Machine-learning estimates, not calculations

diamond cubic Si, S–Cr complex (S_Si–Crᵢ) / ML-predicted hybrid DFT (HSE06) (remark: shallow levels aren't counted) / transition level ε(+1/0) measured from the VBM: 0.97 eV
wurtzite BeO in P6₃mc, As–Sc complex (As_O–Sc_Be) / ML-estimated hybrid DFT (HSE06) (remark: shallow levels aren't counted) / transition level ε(+4/+3) measured from the VBM: 0.29 eV
monoclinic ZrO₂ in P2₁/c, F–In complex (F_O–In_Zr) / ML-predicted hybrid DFT (HSE06) (remark: shallow levels aren't counted) / transition level ε(0/−2) measured from the VBM: 5.01 eV
cubic In₂O₃, S–Ni complex (S_O–Niᵢ) / surrogate hybrid DFT (HSE06) (remark: shallow levels aren't counted) / transition level ε(+1/0) measured from the VBM: 2.38 eV